ML-DFT-r2SCAN predicts that Sc3IrPt2In3 in P-62m has an average interband dielectric loss factor ε″ over the 800–2500 nm band of 26.9.
ML-r2SCAN shifted to the HSE06 gap gives MgCa2WN4 in Pmn21 a Δn at 589 nm of 0.042.